Estimated by a model fitted to DFT

m-hafnium(IV) oxide, Si atom occupying an O lattice site next to an O monovacancy
functional: ML-predicted hybrid DFT (HSE06)
remark: shallow levels aren't counted
(4+/6+) thermodynamic transition level above the valence band edge: 2.1 eV